{"compound": "Mg6Nb2ON", "space_group": "Fm-3m", "method": "ML-DFT (r2SCAN)", "plasma frequency [eV]": 3.7}
{"compound": "MnPt6Zn5", "space_group": "Cmmm", "method": "ML-DFT (r2SCAN)", "plasma frequency [eV]": 5.0}
{"compound": "La6Hg6PRh", "space_group": "Amm2", "method": "ML-DFT (r2SCAN)", "plasma frequency [eV]": 2.3}
{"compound": "La2Ga5Al3", "space_group": "Ibam", "method": "ML-DFT (r2SCAN)", "plasma frequency [eV]": 4.1}
{"compound": "Sr2Zn3Al4Bi", "space_group": "Cmcm", "method": "ML-DFT (r2SCAN)", "plasma frequency [eV]": 4.0}
{"compound": "MgGaMo", "space_group": "P4/nmm", "method": "ML-DFT (r2SCAN)", "plasma frequency [eV]": 4.4}
{"compound": "SrLaNiCu2", "space_group": "Cmcm", "method": "ML-DFT (r2SCAN)", "plasma frequency [eV]": 3.4}
{"compound": "Ge3AsO4", "space_group": "Imm2", "method": "ML-r2SCAN+rVV10", "plasma frequency [eV]": 2.8}
{"compound": "Hf3ZrZn3Ga9Ag8", "space_group": "P4/mmm", "method": "ML-DFT (r2SCAN)", "plasma frequency [eV]": 4.2}
{"compound": "ordered Hf0.25Zr0.75C", "space_group": "Pm-3m", "method": "ML-DFT (r2SCAN)", "Drude plasma frequency calculated with r2SCAN [eV]": 3.0}
{"compound": "Hf5MgZrAl5Hg2", "space_group": "I4mm", "method": "ML-r2SCAN, from the Fermi surface", "average unscreened plasma frequency [eV]": 3.3}
{"compound": "SrRuRhNi2", "space_group": "I-4m2", "method": "ML-DFT (r2SCAN)", "plasma frequency [eV]": 3.3}
{"compound": "ScHf2N", "space_group": "Cmmm", "method": "ML-DFT (r2SCAN)", "plasma frequency [eV]": 3.5}
{"compound": "Ti10Ru2CO19", "space_group": "Fmmm", "method": "ML-DFT (r2SCAN)", "plasma frequency [eV]": 1.4}
{"compound": "Hf2Fe3Ga4", "space_group": "C2/m", "method": "ML-DFT (r2SCAN)", "plasma frequency [eV]": 2.6}
{"compound": "Ti9Zn5Rh6Au5", "space_group": "P-4b2", "method": "ML-r2SCAN+rVV10", "plasma frequency [eV]": 2.3}